Machine-learning estimates, not calculations

According to estimated DFT (r2SCAN), diffusion of O-site Te via O vacancies in YAG (Ia-3d) (garnet, q=+2) has a migration barrier of 2.53 eV. At the ML-DFT (r2SCAN) level, Zr migration by the vacancy mechanism in GaSb (F-43m) (zinc-blende, on Ga's site, paired with a vacancy of Ga, charge +2) shows a migration barrier of 1.8 eV. According to ML-estimated hybrid DFT (HSE06), Co migration by the interstitial mechanism in Al2O3 (C2/m) (θ-phase, charge +1) has a migration barrier of 0.24 eV. According to surrogate DFT (r2SCAN), Co migration by the interstitial mechanism in La2O3 (P-3m1) (hexagonal, charge +2) has a migration barrier of 1.11 eV.